Estimated by a model fitted to DFT

At the ML-r2SCAN+rVV10 level, a Gd₂BiO₂(101)/Co₂FeSi(111) stack shows a separation work of 2.2 J/m^2. According to ML-r2SCAN+rVV10, a Cr₃C₂(001)/Cu₂ZnSnSe₄(100) stack (remark: this method failed a lab check: work of separation) has a separation work of 2.4 J/m^2. According to ML-r2SCAN+rVV10, a cubic NbN(100)/Cu₂CdGeTe₄(001) stack (remark: this method failed a lab check: work of separation) has a separation work of 1.1 J/m^2. At the ML-r2SCAN+rVV10 level, a Na(100)/MgAl₂C₂(0001) stack (remark: this method failed a lab check: work of separation) shows a separation work of 0.4 J/m^2. According to ML-r2SCAN+rVV10, a TbZn(110)/Pd₂Ge(101̄0) stack has a separation work of 3 J/m^2. At the ML-r2SCAN+rVV10 level, P-6m2 WC(10-10) on F-43m CuI(111)A (remark: this method failed a lab check: work of separation) shows a separation work of 1.2 J/m^2. According to ML-r2SCAN+rVV10, a LaPd₃(100)/P₂O₅(100) stack (remark: this method failed a lab check: work of separation) has a separation work of 0.7 J/m^2. At the ML-r2SCAN+rVV10 level, a Ni(111)/Hf₃AlN(010) stack shows a separation work of 4.8 J/m^2. According to ML-r2SCAN+rVV10, Cmcm TaB(010) on P63/mmc Mo2GaC(10-10) has a separation work of 4.9 J/m^2. According to ML-r2SCAN+rVV10, an Au(100)/PbSe(100) stack (remark: this method failed a lab check: work of separation) has a separation work of 1.1 J/m^2. According to ML-r2SCAN+rVV10, Fm-3m Ca(100) on Fm-3m Ir(100) has a separation work of 3.6 J/m^2. According to ML-r2SCAN+rVV10, an Ir(110)/ZrSi₂(021) stack has a separation work of 5.1 J/m^2. According to ML-r2SCAN+rVV10, a Tl₂PtCl₆(111)/ZrSe₂(0001) stack has a separation work of 0.3 J/m^2. At the ML-r2SCAN+rVV10 level, a TaB₂(0001)/KO(111) stack (remark: this method failed a lab check: work of separation) shows a separation work of 0.8 J/m^2. According to ML-r2SCAN+rVV10, a HfH₂(101)/BiOI(001) stack (remark: this method failed a lab check: work of separation) has a separation work of 0.4 J/m^2. At the ML-r2SCAN+rVV10 level, a Nb₂GaC(0001)/KLaTe₂(0001) stack (remark: this method failed a lab check: work of separation) shows a separation work of 0.4 J/m^2. According to ML-r2SCAN+rVV10, P63mc Ru7B3(0001) on R-3m Y2C(0001) has a separation work of 3.9 J/m^2. At the ML-r2SCAN+rVV10 level, a Bi₂O₂Se(103)/tetragonal BaTiO₃(110) stack shows a separation work of 1.1 J/m^2. According to ML-r2SCAN+rVV10, a LiZn(100)/VB₂(101̄2) stack has a separation work of 3 J/m^2. At the ML-r2SCAN+rVV10 level, a TlInS₂(0001)/SiO₂(100) [P4₁2₁2] stack shows a separation work of 1 J/m^2. According to ML-r2SCAN+rVV10, Fm-3m InTe(100) on P63/mmc Cd(10-11) has a separation work of 0.8 J/m^2. At the ML-r2SCAN+rVV10 level, a TiH₂(112)/CaF₂(110) stack (remark: this method failed a lab check: work of separation) shows a separation work of 0.9 J/m^2. According to ML-r2SCAN+rVV10, AgMg(110) on LiTaO3(10−10) (lithium niobate structure) (remark: this method failed a lab check: a work of adhesion's change between two substrates) has an ideal work of separation (W_sep) of 0.9 J/m^2. At the ML-r2SCAN+rVV10 level, an Os(101̄1)/Ba₂MgWO₆(111) stack (remark: this method failed a lab check: work of separation) shows a separation work of 1.6 J/m^2.